Surrogate-model predictions

{"formula": "Be(0001) on ZnO(11−20) (wurtzite structure)", "xc": "ML-estimated r2SCAN+rVV10", "remark": "this method failed a lab check: a work of adhesion's change between two substrates", "work of separation [J/m²]": 1.82}
{"formula": "bcc Nb(110) on a cubic NbC(100) substrate", "xc": "ML-estimated r2SCAN+rVV10", "work of separation [J/m²]": 4}